These calculated values have been blurred a little, so none is exact

{"compound": "HfO2", "space_group": "Pca21", "system": "one Ta atom in place of a host Hf atom next to Si substituting for Hf", "method": "approximate HSE06", "remark": "some electrons of Si_Hf–Ta_Hf(-4) may be the host's own; the host may rearrange around Si_Hf–Ta_Hf(-4)", "position of the -2/-4 level above the VBM [eV]": 5.01}